Learned estimates of DFT results (not first-principles results):

Zn$_{0.6}$Y$_{0.4}$O$_{0.73}$N$_{0.31}$/InGaAs$_2$ heterojunction / ML-r²SCAN with hybrid band edges (remark: a learned potential made the glass; this method failed a lab check) / conduction band discontinuity (Zn$_{0.6}$Y$_{0.4}$O$_{0.73}$N$_{0.31}$ relative to InGaAs$_2$): 1.12 eV
amorphous Hf0.7Sc0.3O1.85 on 4H-SiC / ML-r²SCAN with hybrid band edges (remark: a learned potential made the glass; this method failed a lab check) / conduction band discontinuity (Hf$_{0.7}$Sc$_{0.3}$O$_{1.85}$ relative to 4H-SiC): 0.80 eV